Task: estimate the ML-HSE06 result for substitutional tungsten on the niobium site in LaNbO$_4$ (lanthanum niobate) (C2/c, no. 15) (remark: further charges may be stable).
Answer: charge-state transition level (−/0) referenced to the VBM 5.0 eV

Q: What does ML-r2SCAN give for HfRh$_3$ deposited on 6H-SiC(0001)?
A: The interface energy E$_{int}$ is 0.9 J/m2.

Task: estimate the ML-r2SCAN result for CaO$_6$Si$_2$Zn(010) (C2/c, no. 15) (from the bulk band edges).
Answer: IP 7.5 eV

Task: estimate the ML-r2SCAN+rVV10 result for AuBr (P63/m).
Answer: m$_h$* 0.9 m_0

Q: What does ML-r2SCAN give for amorphous Si65Zr35 oxide (remark: a learned potential made the glass)?
A: The static dielectric constant is 8.

Q: What does ML-HSE06 + spin-orbit coupling give for the CdTe$_{0.8125}$Se$_{0.1875}$/Mg$_{0.75}$Cd$_{0.25}$Te heterojunction on a (001) CdTe substrate (remark: this method failed a lab check)?
A: The barrier height for holes going from CdSe$_{0.1875}$Te$_{0.8125}$ to Cd$_{0.25}$Mg$_{0.75}$Te is 0.4 eV.

Q: What does ML-HSE06 + spin-orbit coupling give for the Ga$_{0.4375}$In$_{0.5625}$As/Ga$_{0.375}$In$_{0.625}$P heterojunction on a (001) In$_{0.125}$Ga$_{0.875}$As substrate (remark: this method failed a lab check)?
A: The barrier height for holes going from In$_{0.5625}$Ga$_{0.4375}$As to In$_{0.625}$Ga$_{0.375}$P is 0.6 eV.

Task: estimate the ML-HSE06 result for BiNiTe$_4$Ti (Imma, no. 74).
Answer: estimated bandgap energy 0.0 eV

Q: What does ML-r2SCAN+rVV10 give for HgI$_4$Na$_2$(100) (P2$_1$/m, no. 11) (from the bulk band edges)?
A: The IP is 6.3 eV.

Task: estimate the ML-r2SCAN result for BrMg$_2$NO$_6$V (C2, no. 5).
Answer: orientation-averaged linear expansion coefficient α(300 K) 10 ppm/K

Q: What does ML-r2SCAN+rVV10 give for melt-quenched amorphous La–Bi–Ta–O (19.3 at.% La, 10.8 at.% Bi, 7.1 at.% Ta and 62.8 at.% O) (remark: a learned potential made the glass)?
A: The ΔE$_{form}$ is -3.0 eV/atom.

Q: What does ML-r2SCAN+rVV10 give for the NbTiTe$_4$ bilayer (remark: this method failed a lab check)?
A: The work of separation W$_{sep}$ is 0.37 J/m2.

Task: estimate the ML-r2SCAN result for CaMg$_2$N$_2$ (calcium magnesium nitride) (P$\bar{3}$m1, no. 164) (remark: without LO-TO splitting).
Answer: highest-frequency Γ mode without LO–TO splitting 524 1/cm

Task: estimate the ML-DD-RSH-CAM result for substitutional indium on the praseodymium site in NaPrTe$_2$ (Fd$\bar{3}$m, no. 227) (remark: further charges may be stable; 4f levels left out).
Answer: charge-state transition level (0/+) referenced to the VBM 0.2 eV

Q: What does ML-r2SCAN with HSE06 band edges give for Ti on La's site in Ba2LaSbO6 (R-3) (in the growth that favours it most) (remark: further charges may be stable)?
A: The defect formation energy at mid-gap is 0.9 eV.

Task: estimate the ML model of a learned potential result for amorphous Sc70Ta22Si8 oxide.
Answer: density 4.8 g/cm^3

Task: estimate the ML-r2SCAN+rVV10 result for C8H8Br8O7 (P21/m).
Answer: ΔH$_f$ -0.4 eV/atom

Q: What does ML-r2SCAN+rVV10 give for Sm2AsS (R-3m)?
A: The G is 56 GPa.

Task: estimate the ML-HSE06 result for FRb$_2$ (P6$_3$/mmc, no. 194).
Answer: estimated bandgap energy 0.0 eV

Task: estimate the ML-r2SCAN result for the a-HfO$_2$–HfMo interface (remark: a learned potential made the glass; this method failed a lab check).
Answer: effective gate work function φ$_m$,eff 3.6 eV

Q: What does ML-r2SCAN give for the a-SiO$_2$–largely disordered HfRu interface (remark: a learned potential made the glass)?
A: The W$_{sep}$ (unrelaxed) is 3.0 J/m2.

Task: estimate the ML-r2SCAN result for NiRh$_5$V$_6$ (Immm, no. 71).
Answer: Drude plasma energy ħΩ_p 4.3 eV

Task: estimate the ML-HSE06 result for C on N's site in Li8N2Se (I41md) (remark: further charges may be stable).
Answer: charge-state transition level (−/0) referenced to the VBM 2.0 eV

Task: estimate the ML-r2SCAN with HSE06 band edges result for Rh$_3$Se$_8$ deposited on SiGe(110) (remark: this method failed a lab check).
Answer: electron injection barrier 0.6 eV